Within ML-r2SCAN with HSE06 band edges, the point defect H_i in Ti6Li2O13 (No. 12) (growth conditions giving the lowest defect formation energy) (remark: further charges may be stable) is found to have a formation energy ΔEf with the Fermi level at the center of the bandgap of -0.22 eV.

Within ML-r²SCAN, Mg2SiO4 (No. 55) is found to have an ε_inf of 3.06.

Within ML-r²SCAN, NiMn3Si8 (No. 221) is found to have a bulk resistivity at room temperature of 31.5 μΩ cm.

BaRa3Ca2W2O12 (Pbam) was studied in ML-HSE (remark: without LO-TO splitting), where its highest optical phonon frequency at Γ equals 853 1/cm.

Within ML-r²SCAN, amorphous Fe82B11Ni7 (remark: a learned potential made the glass) is found to have an energy of formation ΔEf of 0.08 eV atom⁻¹.

amorphous Si94Hf6 oxynitride with 77% N was studied in ML-r²SCAN (remark: a learned potential made the glass), where its total dielectric constant (electronic + ionic) equals 8.4.

a-(Y2O3)0.38(Al2O3)0.34(Sc2O3)0.28 was studied in ML-r²SCAN (remark: a learned potential made the glass), where its predicted gap with tail states equals 4.17 eV.

Ce2AsH3Cl6 (No. 194) was studied in ML-r2SCAN+rVV10, where its bulk modulus K equals 18.3 GPa.

Within ML-r²SCAN, the MoN/AlP(001) interface is found to have an interfacial energy per unit area (γ_int) of -2.67 J m-2.

Within ML-r²SCAN, GaInTe3 (No. 9) (for T = 300 K) is found to have an isotope-pure lattice thermal conductivity (LTC) of 2.11 W/(m K).

AlNiCa2N3 (No. 12) was studied in ML-r²SCAN, where its ΔEf equals -0.95 eV atom⁻¹.

amorphous 64.7PbO·15.6Nb2O5·19.7ZrO2 was studied in ML-r2SCAN+rVV10 (remark: a learned potential made the glass), where its ρ equals 6.82 g cm⁻³.